Neural-network predictions for real and hypothetical materials

Calculations on the (10-11) surface of BaZrP2 (space group R-3m) with ML-r²SCAN yield a vacuum work function of 2.47 eV.

With ML-r²SCAN+rVV10, we obtain for Pm-3m ZrRh3(100) on Pnma ZrGe(001) (remark: this method failed a lab check) a separation work of 4.21 J/m2.

Calculations on a (150) slab of orthorhombic RbBeScS₃ (space group Cmcm) with ML-r²SCAN+rVV10 yield an ionization potential (IP) of 5.23 eV.

With ML-r²SCAN+rVV10, we obtain for Fd-3m PrPt2(100) on P63/mmc Cr2AlC(0001) (remark: this method failed a lab check) a separation work of 3.71 J/m2.

Calculations on a film of hexagonal Si₃N₄(101̄0) on trigonal TiS₂(0001) with ML-r²SCAN+rVV10 (remark: this method failed a lab check) yield a separation work of 0.69 J/m2.

Calculations on tetragonal Ge₅AlTe₄ (space group I4/m) with ML-r²SCAN+rVV10 yield an estimated energy gap of 0.00 eV.

With ML-r²SCAN, we obtain for monoclinic Sr₂ScGa₄CoPdPt (space group Pm) a modulus of rigidity of 30.7 GPa.

Calculations on a (112̄2) slab of trigonal FePtSbO₆ (space group P3̄1c) with ML-r²SCAN+U+rVV10 yield an ionization potential (IP) of 6.64 eV.

With ML-HSE06, we obtain for Cu5Ag3As3S13 (space group P-6m2) an estimated energy gap of 0.00 eV.

With ML-r²SCAN+rVV10, we obtain for La6IrSb2 (space group P-62m) a modulus of rigidity of 23.8 GPa.

With ML-r²SCAN with hybrid band edges, we obtain for the Dy₀.₆Ta₀.₄O₁.₉–Si interface (remark: a learned potential made the glass; this method failed a lab check; 4f levels left out) a conduction band offset (Dy₀.₆Ta₀.₄O₁.₉ relative to Si) of 1.32 eV.

Calculations on the PbFCl-type CaHBr(001)/cubic Cu₃NbS₄(110) heterojunction with ML-r²SCAN+rVV10 with HSE06 band edges yield a VBO (CaHBr − Cu₃NbS₄) of -2.11 eV.

Calculations on (La,Sr)O_x-inserted amorphous SiO₂/HfO₂ (inserted cations: 50% La, 50% Sr) with ML-r²SCAN (remark: a learned potential made the glass; this method failed a lab check; the HfO2 is largely crystalline) yield a threshold voltage shift of -0.957 V.

With ML-r²SCAN+rVV10, we obtain for a (110) slab of cubic Hf₂SnSb₃ (space group Pm3̄m) a surface formation energy of 0.79 J/m2.

Calculations on hexagonal VS (space group P6₃/mmc) with ML-r²SCAN, quasi-harmonic to first order yield a r²SCAN orientation-averaged coefficient of linear thermal expansion at 300 K of 10.0 ×10⁻⁶ K⁻¹.

Calculations on ML ZrS₃ on an Ag(111) electrode with ML-r²SCAN+rVV10 yield an unrelaxed interfacial cleavage energy of 0.69 J/m2.

With ML-r²SCAN, we obtain for a TiPt₈ contact on GaAs(001) an interfacial energy per unit area (γ_int) of 0.20 J/m2.

With ML-HSE06, we obtain for the V(O)⁰ defect in orthorhombic Sc₅O₆(BO₃) (space group Cmc2₁) (O-rich growth conditions) a formation energy of 6.15 eV.

Calculations on an In₀.₈₁₂₅Ga₀.₁₈₇₅As₀.₅P₀.₅/Cd₀.₅₆₂₅Mg₀.₄₃₇₅S₀.₃₁₂₅Se₀.₆₈₇₅ heterostructure, (001) orientation, at the in-plane lattice constant of InP with ML-HSE06 + SOC (remark: this method failed a lab check) yield a CBO (Cd₀.₅₆₂₅Mg₀.₄₃₇₅S₀.₃₁₂₅Se₀.₆₈₇₅ − In₀.₈₁₂₅Ga₀.₁₈₇₅As₀.₅P₀.₅) of 0.33 eV.

Calculations on largely disordered Sr₃Ir deposited on ZrO₂ with ML-r²SCAN (remark: a learned potential made the glass; this method failed a lab check) yield an effective gate work function φ_m,eff of 3.49 eV.

With ML-r²SCAN, we obtain for the V(Rh)⁰ defect in cubic CaYRhZr (space group F4̄3m) (Rh-rich growth conditions) a formation energy of 2.59 eV.

Calculations on trigonal CaGeSeO₆ (space group P312) with ML-r²SCAN yield an estimated energy gap of 3.68 eV.

Calculations on a (101̄0) slab of hexagonal Sr₆Zn₁₂Pd₁₀Ru₅ (space group P6̄) with ML-GGA-PBEsol yield a surface formation energy of 1.13 J/m2.

Calculations on amorphous Ge₀.₄₁Ti₀.₃₁Al₀.₂₄Si₀.₀₄O₁.₈₈ with ML-r²SCAN (remark: a learned potential made the glass) yield a low-frequency dielectric constant of 10.3.

With ML-RPBE, we obtain for a (031) slab of orthorhombic YO (space group Pmmn) a carbon adsorption energy calculated with the RPBE functional of 1.92 eV.

Calculations on amorphous Al61Ta29Ti10 oxide with ML-r²SCAN with HSE06's shift (remark: a learned potential made the glass; this method failed a lab check) yield an estimated optical band gap (Tauc) of 4.49 eV.

With ML-r²SCAN+rVV10, we obtain for amorphous silicon strontium oxynitride (Si₀.₈₈Sr₀.₁₂O₁.₂₅₃N₀.₄₁₈) (remark: a learned potential made the glass) an E_form of -2.48 eV/atom.

Calculations on a β-Ga₁.₂₅Al₀.₇₅O₃/β-Al₁.₂₅In₀.₅Ga₀.₂₅O₃ heterostructure, (2̄01) orientation, at the in-plane lattice constant of β-AlGaO₃ with an ML model of a dielectric-dependent hybrid + SOC (remark: this method failed a lab check) yield a VBO (β-Al₀.₇₅Ga₁.₂₅O₃ − β-Al₁.₂₅In₀.₅Ga₀.₂₅O₃) of -0.32 eV.

Calculations on Cmcm ZrSi(010) on Pa-3 PdAs2(100) with ML-r²SCAN+rVV10 (remark: this method failed a lab check) yield a separation work of 1.96 J/m2.

Calculations on amorphous Fe₀.₆₁Co₀.₃₅B₀.₀₄ with ML-r²SCAN (remark: a learned potential made the glass) yield a density of 7.97 g cm⁻³.

With ML-r²SCAN+U, we obtain for tetragonal Ra₃GaSbO₇ (space group I4mm) (remark: without LO-TO splitting) an ω_max(Γ) of 653 cm-1.

With ML-r²SCAN+rVV10 with HSE06 band edges, we obtain for Pm-3m NbIr3(100) on Pm-3m Mg3NF3(100) (remark: this method failed a lab check) an n-type barrier height of 2.33 eV.